ML-r2SCAN+rVV10 gives orthorhombic O$_{4}$Fe$_{3}$ (Pmn2$_{1}$) a mean linear CTE at 300 K of 8.1 ppm/°C.
ML-DFT-r2SCAN predicts that monoclinic BaScCu (C2/m) has an enthalpy of formation of 0.00 eV/atom.
ML-HSE06 with spin–orbit coupling gives the Ge$_{0.15625}$Si$_{0.84375}$–Sn$_{0.03125}$Si$_{0.96875}$ heterointerface, strained to Si$_{0.375}$Ge$_{0.625}$ (001) (remark: this method failed a lab check) an electron barrier from Si$_{0.84375}$Ge$_{0.15625}$ into Si$_{0.96875}$Sn$_{0.03125}$ of -0.05 eV.
ML-HSE06 with spin–orbit coupling gives the Ge–Zn$_{0.1875}$Mg$_{0.8125}$Se$_{0.5}$Te$_{0.5}$ heterointerface, strained to Ge (110) (remark: this method failed a lab check) a hole barrier from Ge into Zn$_{0.1875}$Mg$_{0.8125}$Se$_{0.5}$Te$_{0.5}$ of 1.24 eV.
an ML model of a dielectric-dependent hybrid with spin–orbit coupling predicts that the Ba$_{0.5}$Pb$_{0.5}$Zr$_{0.5}$Ti$_{0.5}$O$_{3}$–AgNbO$_{3}$ heterointerface, strained to LaScO$_{3}$ (001) (remark: this method failed a lab check) has an electron barrier from Ba$_{0.5}$Pb$_{0.5}$Zr$_{0.5}$Ti$_{0.5}$O$_{3}$ into AgNbO$_{3}$ of -1.12 eV.
an ML model of the study of a defect (r2SCAN, against HSE06's band edges) predicts that interstitial Be in Y2TiO5 (C2/c) (remark: further charges may be stable) has a defect formation energy E$_{f}$ (E$_{F}$ at midgap, most favorable chemical potentials) of -1.59 eV.
ML-DFT-r2SCAN gives a (001) slab of monoclinic RaSr(O$_{2}$)$_{2}$ (C2/m) a surface energy γ of 0.32 J m-2.
ML-r2SCAN with HSE06 band edges gives Ru$_{2}$B$_{3}$ deposited on O-terminated diamond (110) (remark: this method failed a lab check) an E$_{c}$ − E$_{F}$ at the interface of 3.39 eV.